These calculated values have been blurred a little, so none is exact

Calculations on iron on the gallium site paired with lithium in place of one gallium atom in beta-Ga2O3 (C2/m) with approximate HSE06 yield a binding energy for all-neutral constituents of -0.33 eV.